{"formula": "K1 O1 Pa1 Se2", "sg": "P2₁/m", "xc": "ML-r2SCAN+rVV10 shifted to the HSE06 gap", "double refraction at long wavelengths": 0.35}
{"formula": "Fr1 H1 Pd1", "sg": "Cmcm", "xc": "ML-r2SCAN shifted to the HSE06 gap + spin-orbit coupling", "double refraction at long wavelengths": 0.44}
{"formula": "H8 N18 S6", "sg": "P2₁/c", "xc": "ML-r2SCAN+rVV10 shifted to the HSE06 gap", "double refraction at long wavelengths": 0.30}
{"formula": "Ba1 Cs2 O4 Si1", "sg": "Cmce", "xc": "ML-r2SCAN shifted to the HSE06 gap", "double refraction at long wavelengths": 0.0153}
{"formula": "Bi1 Li2 Mo1 O8 P1", "sg": "Ibca", "xc": "ML-r2SCAN shifted to the HSE06 gap", "double refraction at long wavelengths": 0.049}
{"formula": "YIrO3", "sg": "Pnma", "xc": "ML-r2SCAN shifted to the HSE06 gap", "double refraction at long wavelengths": 0.114}
{"formula": "C₈H₁₉N₃O₂SSn₂", "sg": "P1̄", "xc": "ML-r2SCAN+rVV10 shifted to the HSE06 gap", "double refraction at long wavelengths": 0.104}
{"formula": "As2 Hf3 O3", "sg": "Cmc2₁", "xc": "ML-r2SCAN shifted to the HSE06 gap", "double refraction at long wavelengths": 0.31}
{"formula": "As2 Mg2 Sr1", "sg": "P3̄m1", "xc": "ML-r2SCAN+rVV10 shifted to the HSE06 gap", "double refraction at long wavelengths": 0.038}
{"formula": "Al3 Bi1 Ca1 O7", "sg": "P2₁", "xc": "ML-r2SCAN shifted to the HSE06 gap", "double refraction at long wavelengths": 0.033}
{"formula": "In2TeSe4", "sg": "I4/m", "xc": "ML-r2SCAN+rVV10 shifted to the HSE06 gap", "double refraction at long wavelengths": 0.54}
{"formula": "La2CrBiS6", "sg": "P21/c", "xc": "ML-r2SCAN shifted to the HSE06 gap", "double refraction at long wavelengths": 0.075}
{"formula": "C₂H₂AgN₇O₄", "sg": "P2₁2₁2₁", "xc": "ML-r2SCAN+rVV10 shifted to the HSE06 gap", "double refraction at long wavelengths": 0.209}
{"formula": "K3Co(CAs)3", "sg": "Imm2", "xc": "ML-r2SCAN shifted to the HSE06 gap", "double refraction at long wavelengths": 0.80}
{"formula": "Ca2MgMoO6", "sg": "R3", "xc": "ML-r2SCAN shifted to the HSE06 gap", "double refraction at long wavelengths": 0.0209}
{"formula": "Ag2Nb4O7(SeO3)4", "sg": "P-1", "xc": "ML-r2SCAN shifted to the HSE06 gap", "double refraction at long wavelengths": 0.128}